# Output of a DFT surrogate

amorphous La0.6Lu0.4O1.5 on GaN | ML-r2SCAN with hybrid band edges (remark: a learned potential made the glass; this method failed a lab check) | band offset CBM(La₀.₆Lu₀.₄O₁.₅) − CBM(GaN) 1.61 eV
Cs₂NaYBr₆ [No. 87] | ML-r2SCAN+rVV10 | CBM effective mass 2.06 m_0